Compound & Space group & Case & Functional & Defect formation enthalpy ΔH_f [eV] \\
\hline
ErPt2B2 & P4/nmm & V(B)[0] center, B-rich & ML-DFT-r2SCAN & 0.01 \\
ZrGeO4 & I41/a & neutral O vacancy, O-rich & ML-DFT-HSE06 & 4.29 \\